Rough figures, taken from calculations and perturbed at random

approximate HSE06 gives a C atom at an interstitial site beside Bi at a Si site in diamond cubic Si in Fd-3m (remark: the host may rearrange around Bi_Si–C_i(-1)) a binding energy (Fermi level at the conduction band's bottom) of 0.93 eV.

approximate HSE06 predicts that a nearest-neighbor pair of a H atom at an interstitial site and P in place of one Ge atom in germanium has a binding energy (positive if they attract) (Fermi level at mid-gap) of 0.96 eV.

approximate HSE06 gives Ti at a site normally held by Hf directly beside a single Si atom replacing Hf in polar orthorhombic HfO2 (remark: Si_Hf–Ti_Hf(-4) may not be converged) a binding energy (positive if they attract) (Si_Hf(-2) + Ti_Hf(-2) → Si_Hf–Ti_Hf(-4)) of -0.59 eV.

approximate HSE06 predicts that a nearest-neighbor pair of a vacancy on the C site and a missing C atom in 3C-SiC in F-43m has a binding energy (positive if they attract) (v_C(0) + v_C(0) → v_C–v_C(0)) of 1.32 eV.

approximate HSE06 gives a complex of an As atom occupying a N site and a Fe atom occupying a Ga site in wurtzite GaN in P63mc a reaction energy gain for As_N(+1) + Fe_Ga(0) → As_N–Fe_Ga(+1) of 0.93 eV.

approximate HSE06 predicts that Ga substituting for In and substitutional Ga on the In site side by side in cubic In2O3 has a binding energy of the 0 complex of -0.34 eV.

approximate HSE06 predicts that Li in place of one Al atom next to a V_N vacancy in wurtzite AlN has a pair binding energy at total charge 0 of 2.5 eV.

approximate r2SCAN gives interstitial vanadium diffusion in gallium phosphide (doubly positive, unpaired electrons: 3) a migration energy (Em) for three-dimensional transport of 1.14 eV.

approximate HSE06 gives the nearest-neighbour pair of one Cu atom in an interstitial position and a single C atom replacing O in α-Al2O3 (remark: a level of C_O–Cu_i may be missing) a Fermi-level-dependent binding energy at mid-gap of 1.55 eV.

approximate HSE06 gives interstitial H beside F replacing an O atom in sinoite (Si2N2O) (remark: the host may rearrange around F_O–H_i(0)) a stabilization energy of the pair in F_O(+1) + H_i(-1) → F_O–H_i(0) of 2.64 eV.

approximate HSE06 predicts that substitutional Hf on the Zr site paired with the Ge_Zr substitutional defect at nearest-neighbour distance in monoclinic ZrO2 has a stabilization energy of the pair in Ge_Zr(-2) + Hf_Zr(0) → Ge_Zr–Hf_Zr(-2) of 0.47 eV.

approximate HSE06 gives Al on Ga's site next to Zn on Ga's site in beta-Ga2O3 in C2/m a transition level above valence band (0/-1) of 1.58 eV.